Rough figures, taken from calculations and perturbed at random

approximate DFT-HSE06 run on monoclinic ZrO2 in P21/c, C on O's site next to Sr on Zr's site finished: (-2/-4) transition level above the valence band = 4.23 eV
approximate DFT-HSE06 run on HfZrO4 in Pc, Al on Zr's site next to La on Hf's site, an ordered alloy (remark: the host may rearrange around Al_Zr–La_Hf(0)) finished: (0/-2) transition level above the valence band = 1.46 eV